The numbers that follow are not calculations or measurements: all are machine-learned estimates of what the specified method would give. Some random noise has been added.

For a single Ni interstitial held at a vacant site bordered by four Ga in substitutional positions in Ge, we find the ML-predicted HSE06 attachment energy (one extra neutral interstitial joining a neutral cluster, positive if bound) to be 2.2 eV.
For the Pt interstitial trapped by a vacancy whose nearest neighbours include three P in Ge (Fd-3m), the ML-predicted HSE06 attachment energy (one extra neutral interstitial joining a neutral cluster, positive if bound) is about 4.1 eV.
If ML-predicted HSE06 is used for the W interstitial in the first coordination shell of an interstitial Mn atom in Ge, the resulting neutral complex binding energy is about 1.5 eV.
For the binding energy (drop in energy from two distant neutral defects to one neutral pair) of a single O interstitial and Al on the Ge sublattice in adjacent positions in the SiGe, ordered as zinc blende (the real alloy is random) lattice, ML-predicted HSE06 yields 1.2 eV.
For the 1NN complex of substitutional Au on the Si site with C on a host lattice site in Si, we find the ML-predicted HSE06 binding energy (energy released when two neutral defects form a neutral pair) to be 0.2 eV.
The ML-predicted HSE06 result for the pair binding energy of Ge containing an interstitial O atom and substitutional Ga on the Ge site as nearest neighbours (remark: all defects neutral) is about 0.4 eV.
In the case of a vacancy decorated with two Sb and one Mg on adjacent substitutional sites in Ge (Fd-3m) (remark: all defects neutral), the overall binding energy from ML-predicted HSE06 is 4.6 eV.
Turning to an extra Al atom between lattice sites bound to the dopant-decorated vacancy ZnV in Si, the ML-predicted HSE06 capture energy (drop in energy on adding one neutral interstitial to the neutral cluster) amounts to about 5.07 eV.
Here the neutral-interstitial binding energy for a single F interstitial held at a single Ga2V defect in Ge is given by ML-predicted HSE06 as about 2.8 eV.
ML-predicted HSE06 puts the pairing energy (isolated neutral defects minus neutral pair, positive if bound) for substitutional P with interstitial Na as its nearest neighbour in germanium at 0.23 eV.
